Within ML-r²SCAN, amorphous As35Sb49Te16 (at.%) (remark: a learned potential made the glass) is found to have a dielectric constant κ (static) of 37.9.

Within ML-r²SCAN, amorphous (SnO2)0.533(Ga2O3)0.183(TiO2)0.284 (remark: a learned potential made the glass) is found to have a dielectric constant κ (static) of 15.5.

Within ML-r²SCAN, amorphous Al0.76B0.13Na0.11O0.83N0.373 (remark: a learned potential made the glass) is found to have a dielectric constant κ (static) of 8.2.

Within ML-r²SCAN, amorphous (SrO)0.82(B2O3)0.066(MgO)0.087(Ta2O5)0.027 (remark: a learned potential made the glass) is found to have a dielectric constant κ (static) of 13.1.